| Crystal | Space group | System | Method | Result |
|---|---|---|---|---|
| KTlCl4 | Pnna, no. 52 | - | ML-r2SCAN+rVV10 | electron effective mass 0.74 m_e |
| GdAsO4 | C2/c, no. 15 | (100) surface plane, from the bulk band edges | ML-r2SCAN | ionization potential 7.88 eV |